Approximate values: calculated results with some random noise added.

For the Al$_{Hf}$-Mg$_{Hf}$ complex in ordered Hf$_{0.5}$Zr$_{0.5}$O$_2$ (Pc, an ordered alloy) (remark: the host may rearrange around Al_Hf–Mg_Hf(-1)), the approximate HSE06 (-/3-) defect level above the top of the valence band is about 1.77 eV.
Here the (0/-) defect level above the top of the valence band for the Ge$_{Si}$-Sn$_{Si}$ complex in alpha-quartz silica is given by approximate PBE0 as 5.86 eV.
For a system consisting of the C$_{Al}$-Si$_{Al}$ complex in α-alumina, the approximate r2SCAN (3+/2+) defect level above the top of the valence band is -0.4 eV.
The (3+/+) defect level above the top of the valence band obtained with approximate r2SCAN for the Al$_{Hf}$-N$_{O}$ complex in ordered Hf$_{0.5}$Zr$_{0.5}$O$_2$ (Pc, an ordered alloy) is about 1.2 eV.
What does approximate PBE0 give for the (0/2-) defect level above the top of the valence band of the Ca$_{Al}$-Si$_{Al}$ complex in sapphire (alumina)? about 7.77 eV.
In the approximate HSE06 description of the V$_{O}$-V$_{Si}$ complex in sinoite (disilicon dinitride oxide), the (-/2-) defect level above the top of the valence band is about 3.0 eV.
